Estimates, from a fitted model

# ML-estimated volume modulus [GPa]; ML-estimated melting temperature [K]; ML-estimated thermal conductivity [W/(m K)]; ML-estimated formation enthalpy [eV per atom]; ML-estimated shear modulus [GPa]
CdBrF = 40.4, 960, 1.6, -1.73, 16.9
SrTi(GeO₃)₃ = 103, 1600, 2.0, -2.45, 45.8
GdPd₃Si₀.₂₄₅B₀.₁₀₅ (Pm3̄m) = 142, 1600, 18, -0.83, 48.8
H₂Mg₀.₄Zn₀.₆ = 31.8, 540, 3.3, -0.06, 21.2
Zn₀.₉₉Mn₀.₀₁O = 143, 2100, 30, -1.82, 44.3
SrZnO₃ = 107, 1400, 2.1, -1.96, 45.3
YbLu₂Pd = 55, 1200, 10, -0.54, 18.3
Zr2.86N3.3O0.7 (I-43d) = 226, 2700, 6.2, -2.09, 119
SeF6 = 6.9, 150, 1.5, -1.62, 4.27
YSiO₃ = 142, 2100, 6.4, -3.54, 63
manganic phosphate (MnPO₄) = 75, 1300, 4.9, -2.34, 50.1
Sr2YBa2TlO7 = 93, 1900, 1.0, -2.82, 48.0
Co₄B₃ = 260, 1600, 15, -0.29, 120
LaC₆ = 137, 2300, 29, -0.12, 101
BaI₀.₇₅Cl₀.₂₅F = 38.5, 1200, 1.3, -3.32, 17.1
Zn₂OSeO₃ = 53, 1100, 1.8, -1.45, 22.6
Nb₁₂WO₃₃ = 155, 1700, 2.6, -2.77, 62
LaPS₄ = 44.4, 1300, 1.6, -1.34, 18.9
EuPd0.2Ga1.8 = 56, 1200, 9, -0.66, 32.9
NaEuTiO₄ = 117, 1700, 3.5, -3.18, 58
Cs₂LiYB₂O₆ = 58, 1400, 1.4, -2.80, 26.1
K3AlLa8O15 = 91, 2000, 1.5, -3.37, 43.1
EuTl₂B₆PO₁₄ = 54, 1100, 2.7, -2.58, 29.0
Rb₃Bi₂Br₈.₈₂Cl₀.₁₈ = 13.5, 850, 0.26, -1.32, 7.1